Output of a DFT surrogate for known or invented materials (not simulated directly):

Mn3Cr2Si3O12 (Ia-3d) by ML-r2SCAN+U → compression modulus 170 GPa
Cu10Cr12Nb3Ge2N18 (Cmmm, No. 65) by ML-DFT-r2SCAN → compression modulus 207 GPa
SiC7O16 (I4/mmm) by ML-DFT-r2SCAN → compression modulus 18 GPa
Ca3Sn3Sb3PbS7 (P222_1, No. 17) by ML-r2SCAN+rVV10 → compression modulus 47 GPa
AsTeO4Br (Pmn2_1, No. 31) by ML-DFT-r2SCAN → compression modulus 29 GPa
RhY2Ge6 (Cmce, No. 64) by ML-DFT-r2SCAN → compression modulus 100 GPa
Pt4LuBa (P6/mmm, No. 191) by ML-DFT-r2SCAN → compression modulus 118 GPa
MgNaP2 (P2/m, No. 10) by ML-DFT-r2SCAN → compression modulus 41 GPa
WFeSrGdO6 (C2, No. 5) by ML-r2SCAN+U → compression modulus 157 GPa
LaNi9Ge4 (I4/mcm) by ML-DFT-r2SCAN → compression modulus 173 GPa
Nb2Ni2Al (Cmmm) by ML-DFT-r2SCAN → compression modulus 184 GPa
Ba3ScN3 (Pnma) by ML-DFT-r2SCAN → compression modulus 55 GPa
BaGeN2 (P2_12_12_1, No. 19) by ML-r2SCAN+rVV10 → compression modulus 106 GPa
LaPd9In2 (Fmmm) by ML-DFT-r2SCAN → compression modulus 140 GPa
Ba7LaCu4CO32As7 (Pm, No. 6) by ML-r2SCAN+U → compression modulus 60 GPa
Ac6Tb4Te15 (C2/m, No. 12) by ML-r2SCAN+D4 → compression modulus 39 GPa